Estimates for ideal, clean interfaces

{"formula": "Fm-3m Rb2SnCl6(100) on Fm-3m SrCl2(110)", "xc": "ML-r2SCAN+rVV10", "ideal work of separation [J/m2]": 0.25}